Predictions of a model fitted to DFT for possibly hypothetical materials

[ML-r2SCAN and r2SCAN+rVV10] Mg3Al2S6 in C2/c: high-frequency dielectric constant = 4.29
[ML-r²SCAN] Hg3W8S16 in P-3m1: ε_elec from r2SCAN = 10.4
[ML-HSE06] LaCo(HCO2)3 in P1: high-frequency dielectric constant = 2.83
[ML-HSE06] Ca5P8 in C2/m: high-frequency dielectric constant = 7.93
[ML-r²SCAN] Y2BeTe4 in Pnma: high-frequency dielectric constant = 7.59
[ML-r²SCAN] Cs2SiF6 in I-42m: ε_elec from r2SCAN = 1.99
[ML-HSE06] La4V2O4S5 in P1: high-frequency dielectric constant = 5.97
[ML-HSE06] Pb7V9O24 in P1: high-frequency dielectric constant = 5.92
[ML-r²SCAN] Rb6Ca2CrH13 in I4/mmm: high-frequency dielectric constant = 2.85
[ML-r²SCAN] BaPbGeO4 in P212121: ε_elec from r2SCAN = 3.91
[ML-HSE06] YTaO4 in Pnc2: high-frequency dielectric constant = 4.15
[ML-r²SCAN] C13H13NO3 in P-1: ε_elec from r2SCAN = 2.98
[ML-HSE06] SnGeS4 in Cmmm: high-frequency dielectric constant = 7.11
[ML-r²SCAN] As3NbO7 in Pm: ε_elec from r2SCAN = 4.21
[ML-HSE06] Na3CoN2 in Ibam: high-frequency dielectric constant = 4.84
[ML-HSE06] CdGaSbSe in R3m: high-frequency dielectric constant = 9.4
[ML-HSE06] C7H9FO3 in P2_12_12_1: high-frequency dielectric constant = 2.39
[ML-r2SCAN+U and HSE06] NiPt3O6 in Pbam: high-frequency dielectric constant = 8.6
[ML-r2SCAN and r2SCAN+rVV10] Rb6Te3SeS2 in R-3m: high-frequency dielectric constant = 3.96
[ML-r²SCAN] Dy2OSe2 in P21/c: high-frequency dielectric constant = 6.48
[ML-r²SCAN] CsCu3Se2 in P-3m1: ε_elec from r2SCAN = 5.07
[ML-r2SCAN and r2SCAN+rVV10] La5C2Br9 in Pnma: high-frequency dielectric constant = 5.03
[ML-r2SCAN and r2SCAN+rVV10] Cs3RbAg2As2 in R-3m: high-frequency dielectric constant = 6.32
[ML-r2SCAN+U and HSE06] Mg2ScNbO6 in R3: high-frequency dielectric constant = 3.96